{"compound": "Cd1 H9 Tc1", "space_group": "P6₃/mmc", "method": "ML-DFT-r2SCAN", "cohesive energy (E_coh) [eV atom⁻¹]": 2.51}
{"compound": "Sc2 Se4 Sr1 Y1", "space_group": "P4/mmm", "method": "ML-DFT-r2SCAN", "C33 [GPa]": 148}